Approximate values: calculated results with some random noise added.

Using approximate HSE06, we find that the trap depth E_c − E_t (+1/0) for F on O's site next to Zr on Al's site in α-Al2O3 (R-3c) is 2.14 eV.
Within the approximate HSE06 approximation, the trap depth E_c − E_t (0/-2) for Mg on Ga's site next to interstitial H in zinc-blende GaP (F-43m) takes the value 0.19 eV.
The trap depth E_c − E_t (-1/-2) that approximate HSE06 assigns to the (Lu_Hf–V_O) defect complex in m-HfO2 is about -0.32 eV.
In approximate HSE06, the trap depth E_c − E_t (+1/0) associated with the (B_Si–Pt_Si) defect complex in Si is 0.72 eV.
As for the (C_Al–Ca_Al) defect complex in α-Al2O3, the trap depth E_c − E_t (-2/-3) with approximate HSE06 comes out at about 1.85 eV.
Approximate HSE06 puts the trap depth E_c − E_t (0/-1) for F on O's site next to Ge on Y's site in cubic Y2O3 (Ia-3) at about 0.54 eV.
The approximate HSE06 data give the trap depth E_c − E_t (-1/-2) for the (La_Hf–W_Hf) defect complex in hafnium zirconium oxide HfZrO4 (Pc, no. 7, ordered arrangement of the alloy atoms) as 0.94 eV.
For a Sr_La center in rhombohedral perovskite LaAlO3, the trap depth E_c − E_t (0/-1) at the approximate HSE06 level of theory is 5.49 eV.
In this work, the trap depth E_c − E_t (0/-1) for the (V_Ge–Li_i) defect complex in Ge (remark: the atom fills the vacancy) at the approximate HSE06 level is about 0.9 eV.
In approximate HSE06, the trap depth E_c − E_t (0/-1) associated with Cl on S's site next to Cl on S's site in 2H-MoS2 (P63/mmc) (remark: at or just beyond a band edge in HSE06) is about 0.3 eV.
In the approximate HSE06 description of the (N_O–Y_Hf) defect complex in ferroelectric orthorhombic HfO2, the trap depth E_c − E_t (0/-2) is 3.38 eV.
Approximate HSE06 | the (N_O–V_O) defect complex in sinoite (Si2N2O) | trap depth E_c − E_t (0/-1) | 4.40 eV
For reference, the approximate HSE06 trap depth E_c − E_t (+2/+1) for the (F_O–Li_Zn) defect complex in indium gallium zinc oxide InGaZnO4 (P2/m, no. 10, ordered arrangement of the alloy atoms) is about 2.6 eV.
For the (V_Se–V_Zn) defect complex in zinc selenide ZnSe, the trap depth E_c − E_t (0/-2) expected from approximate HSE06 is about 0.2 eV.
Question: For Ca on Al's site next to Ti on Al's site in α-Al2O3 (R-3c), what is the trap depth E_c − E_t (0/-1) in approximate HSE06? Answer: 4.0 eV.
The approximate HSE06 value of the trap depth E_c − E_t (+1/0) for the (N_O–Si_Ga) defect complex in beta-Ga2O3 (C2/m, no. 12) is 2.37 eV.
Method: approximate HSE06; property: trap depth E_c − E_t (0/-2); structure: a Ba_Zr center in m-ZrO2 (remark: the host may rearrange around Ba_Zr(0)); value: about 4.12 eV.
